Source of all values: a machine-learned model estimating the named method's output, not calculations or measurements. Some random noise has been added.

The ML-predicted DFT-r2SCAN result for the segregation energy (minimum dopant energy over interface sites minus its energy within the semiconductor) of N on the Ge sublattice at the interface of Ge(110) with an overlayer of Hf (remark: an idealized interface) is -4.0 eV.
For the relaxed separation work (lower of the values for leaving the impurity on the film or on the substrate) for Ir(001)/RuB2(110) (ruthenium diboride structure) with 1.3e15 Cl atoms per square centimetre between film and substrate (remark: not checked against measurements), the ML-predicted DFT-r2SCAN value is 1.3 J m-2.
For the Zn-Pt pair (Zn_i–Pt_La) in hexagonal lanthanum oxide, the binding energy E_b for neutral pair from neutral constituents (energy released on pairing) at the ML-predicted DFT-HSE06 level of theory is 2.6 eV.
In this work, the complex binding energy for neutral pair from neutral constituents (> 0 is attractive) for a pair made of a vanadium interstitial and a Se substitutional on Si in zinc-blende SiGe (ordered arrangement of the alloy atoms) at the ML-predicted DFT-HSE06 level is about 0.9 eV.
The table lists the ML-predicted DFT-r2SCAN segregation energy (final minus initial energy as the dopant leaves the semiconductor interior for the best interface site) for an interstitial Au atom in the interfacial region of Ca5Ge3 (relaxed from COD 1525750)/SiGe(110) (remark: an idealized interface) as about -2.56 eV.
Note that the ML-predicted DFT-HSE06 interstitial binding energy (relative to the existing neutral cluster and a distant neutral interstitial, positive if bound) for the defect in diamond cubic Si made by adding interstitial O to a dopant-vacancy complex of composition In2V is about 2.06 eV.
